Compound & Symmetry & System & Method & Remark & Result \\
\hline
Al2SiO5 & Pnnm & Mn on Al's site & ML-DD-RSH-CAM & further charges may be stable & transition level above valence band (+1/0) 2.47 eV \\
Ga$_{4}$In$_{8}$As$_{9}$P$_{3}$ & P2$_{1}$/c & - & ML-DFT-r2SCAN & - & mean linear thermal expansion at 300 K 6.0 ppm/K \\
Bi$_{2}$MgO$_{6}$ (100) (P4$_{2}$/mnm)/SiO$_{2}$ (10-10) (P3$_{2}$21) interface & - & - & ML-r²SCAN+rVV10 with HSE06 band edges & - & valence offset (film less substrate) 0.78 eV \\
Al$_{2}$Pt$_{4}$Ba$_{3}$ & P-62m & - & ML-DFT-r2SCAN & - & shear modulus 20.9 GPa \\
a-ZrO$_{2}$ covered by crystalline Y$_{3}$MoN$_{4}$ & - & - & ML-DFT-r2SCAN & a learned potential made the glass; this method failed a lab check & effective work function 3.52 eV \\
Li3Cu2O4 & C2/m & (001) surface & ML-DFT-r2SCAN & - & work function 3.90 eV \\
RbH (100) (Fm-3m)/Si (111) (Fd-3m) interface & - & - & ML-r²SCAN+rVV10 with HSE06 band edges & - & valence offset (film less substrate) -0.92 eV \\
FeYbSc$_{2}$ & Fm-3m & - & ML-DFT-r2SCAN & - & bulk modulus 54 GPa \\